Approximate values: calculated results with some random noise added.

The segregation energy (from the interior of Si0.75Ge0.25) that approximate DFT-r2SCAN assigns to an interstitial Na atom at the Si0.75Ge0.25-on-Si(001) interface (1.69×10¹⁴ per cm²) (remark: the alloy is an ordered stand-in) is about 0.1 eV.
This section concerns the Pd3P/AlN(000-1) interface (remark: this method failed its lab check), whose hole barrier in approximate r²SCAN with HSE06 band edges is about 1.69 eV.
As for a lanthanum dopant on an aluminum site paired with a carbon dopant on an aluminum site in α-alumina, the binding energy (positive if they attract) (C_Al(-1) + La_Al(0) → C_Al–La_Al(-1)) with approximate PBE0 comes out at 0.75 eV.
In the approximate DFT-r2SCAN description of a vacancy on the oxygen sublattice paired with a vacancy on the oxygen sublattice in hafnon (hafnium silicate), the binding energy (positive if they attract) (v_O(-2) + v_O(-2) → v_O–v_O(-4)) is about 0.23 eV.
With the approximate r²SCAN+rVV10 with HSE06 band edges functional, the hole barrier from the lower sheet into the upper for a bilayer with Mo0.5W0.5Te2 on top of WS2 (remark: this method failed a lab check: barrier for holes) works out to about -0.60 eV.
